Calculated results with some random noise added

{"compound": "monoclinic ZrO2", "system": "F at a site normally held by O immediately neighbouring Ti at a site normally held by Zr", "method": "approximate HSE06", "transition level above valence band (0/-1) [eV]": 4.87}
{"compound": "monoclinic HfO2", "system": "Mg substituting for Hf in the first coordination shell of Zr on the Hf sublattice", "method": "approximate HSE06", "remark": "the host may rearrange around Mg_Hf–Zr_Hf(+1); a lower state of Mg_Hf–Zr_Hf(+1) may be missing", "(+1/0) level measured from the valence band maximum [eV]": 1.05}
{"compound": "β-Ga2O3", "system": "Zn_Ga substitutional defect adjacent to the Li-on-Ga substitution", "method": "approximate HSE06", "0/-1 charge-state transition energy above the VBM [eV]": 1.67}